Surrogate-model predictions

Calculations on Cu on Al's site next to interstitial Be in alpha-Al2O3 [R-3c] with surrogate HSE06 yield a binding energy (positive if they attract) (Cu_Al(-1) + Be_i(+2) → Cu_Al–Be_i(+1)) of 1.66 eV.
With estimated HSE06, we obtain for Cl on Si's site next to Sn on C's site in 4H-SiC [P63mc] a pair binding energy at total charge +2 of 1.42 eV.